Estimates for ideal, clean interfaces

Compound, Functional, Remark, W_sep [J/m²]
orthorhombic MoP2 (010)/monoclinic Ba3P14 (010) interface, ML-r2SCAN+rVV10, this method failed a lab check: work of separation, 0.8
monoclinic Nb2Se3 (10-1)/γ-Ni (110) interface, ML-r2SCAN+rVV10, -, 1.94
hexagonal AuSn (10-11)/cubic FeCo (110) interface, ML-r2SCAN+rVV10, -, 2.88
tetragonal InBi (001)/hexagonal MgB2 (10-11) interface, ML-r2SCAN+rVV10, -, 0.81
rhombohedral InF3 (01-12)/tetragonal Zr3GeO8 (101) interface, ML-r2SCAN+rVV10, -, 1.59
TiAl (101)/YSi (111) interface, ML-r2SCAN+rVV10, "this method has passed no lab check, and failed one on pairs that react", 2.39
hexagonal Mg (10-11)/tetragonal FeF2 (101) interface, ML-r2SCAN+rVV10, this method failed a lab check: work of separation, 1.74
C11b TaNi2 (001)/trigonal CaZn2As2 (10-11) interface, ML-r2SCAN+rVV10, this method failed a lab check: work of separation, 1.95
P63/mmc Ti3Al(10-10) on R-3m HgIn(10-14), ML-r2SCAN+rVV10, -, 2.47
Pm-3m LaCd(100) on P-3m1 SrMg2As2(0001), ML-r2SCAN+rVV10, this method failed a lab check: work of separation, 1.27
TaN (10-10) (P-6m2)/tetragonal InGaP2 (100) [zincblende (110)] interface, ML-r2SCAN+rVV10, this method failed a lab check: work of separation, 0.61
hexagonal GaS (0001)/cubic K2PdCl6 (111) interface, ML-r2SCAN+rVV10, -, 0.24
Cmmm Ta5B6(010) on Fddd TiGe2(001), ML-r2SCAN+rVV10, -, 3.6
L12 VRh3 (111)/orthorhombic MoO3 (100) interface, ML-r2SCAN+rVV10, this method failed a lab check: work of separation, 1.41
MAX-phase Zr2InN (10-10)/calcium ferrite-type SrIn2O4 (101) interface, ML-r2SCAN+rVV10, this method failed a lab check: work of separation, 2.42
P21/m Zn3Mo2O9(001) on R3m InSe(0001), ML-r2SCAN+rVV10, -, 0.29